Approximate values from a learned model for real and hypothetical materials.

We ran ML-r2SCAN with HSE06 band edges on the O self-interstitial in SrLi12ZnSO10 in Pmn21 (remark: further charges may be stable) and found that its transition level above valence band (+1/0) is 0.61 eV.
We ran ML-r2SCAN with HSE06 band edges on Ga replacing Be in Be2Sn2As3P in C2 (remark: further charges may be stable) and found that its transition level above valence band (+1/0) is 1.31 eV.
We ran ML-r2SCAN+rVV10 with HSE06 band edges on the Te self-interstitial in MnBa3Te4 in I-42m (remark: further charges may be stable) and found that its transition level above valence band (+1/0) is 0.39 eV.
We ran ML-HSE06 on P replacing Si in silicon(IV) oxide (SiO2) in P3221 (remark: further charges may be stable) and found that its transition level above valence band (+1/0) is 6.05 eV.